Calculated results with some random noise added

approximate hybrid DFT (HSE06) predicts that Sr on Hf's site in HfO2 in Pca21 (remark: the host may rearrange around Sr_Hf(+1)) has a (0/+) charge transition level above the VBM of 1.05 eV.
approximate hybrid DFT (HSE06) predicts that the La(Zr)-V(O) complex in ordered Hf0.5Zr0.5O2 in No. 7 (long-range-ordered alloy) has a (3−/−) charge transition level above the VBM of 4.9 eV.
approximate hybrid DFT (HSE06) predicts that the S(C)-V(C) complex in 4H-SiC has a (+/2+) charge transition level above the VBM of 1.48 eV.
approximate hybrid DFT (HSE06) gives the Ge(Si)-Na(i) complex in α-quartz SiO2 in No. 154 (remark: the host may rearrange around Ge_Si–Na_i(-1)) a (−/+) charge transition level above the VBM of 5.2 eV.
approximate hybrid DFT (HSE06) predicts that La(Al) in corundum (Al2O3) has a (0/+) charge transition level above the VBM of 1.11 eV.